Calculated results with some random noise added

## 4H-SiC (P63mc), P on C's site next to S on C's site
approximate HSE06 results
charge-state transition level (3+/2+) referenced to the VBM: 2.28 eV

## m-hafnium dioxide, hafnium–oxygen divacancy (VHf–VO)
approximate HSE06 results
remark: the host may rearrange around v_Hf–v_O(+2); a lower state of v_Hf–v_O(+2) may be missing; the host may rearrange around v_Hf–v_O(+1)
charge-state transition level (2+/+) referenced to the VBM: 0.51 eV

## diamond cubic silicon (Fd-3m), In–Pt complex (InSi–PtSi)
approximate HSE06 results
charge-state transition level (+/0) referenced to the VBM: -0.1 eV

## InGaZnO4 (IGZO) (P2/m), N–N complex (NO–NO), an ordered alloy
approximate HSE06 results
remark: N_O–N_O(+4) can rearrange into a lower defect; N_O–N_O(+4) may not be converged; N_O–N_O(+3) may not be converged
charge-state transition level (4+/3+) referenced to the VBM: 1.17 eV

## monoclinic ZrO2 (P21/c), Al on Zr's site next to Ta on Zr's site
approximate HSE06 results
charge-state transition level (0/-) referenced to the VBM: 4.94 eV

## ordered Hf0.5Zr0.5O2 (Pc), Al–F complex (AlZr–FO), an ordered alloy
approximate HSE06 results
charge-state transition level (0/-) referenced to the VBM: 5.64 eV

## wurtzite AlN (P63mc), C on N's site next to Ti on Al's site
approximate HSE06 results
charge-state transition level (+/0) referenced to the VBM: 0.26 eV

## Si2N2O (disilicon dinitride oxide) (Cmc21), oxygen–silicon divacancy (VO–VSi)
approximate HSE06 results
remark: the host may rearrange around v_O–v_Si(+2); a lower state of v_O–v_Si(+2) may be missing
charge-state transition level (2+/0) referenced to the VBM: 2.02 eV

## α-aluminium oxide, F–Hf complex (FO–HfAl)
approximate HSE06 results
charge-state transition level (+/0) referenced to the VBM: 6.11 eV

## wurtzite gallium(III) nitride, Be–Cd complex (BeGa–CdGa)
approximate HSE06 results
remark: the host may rearrange around Be_Ga–Cd_Ga(+1)
charge-state transition level (+/-) referenced to the VBM: 0.38 eV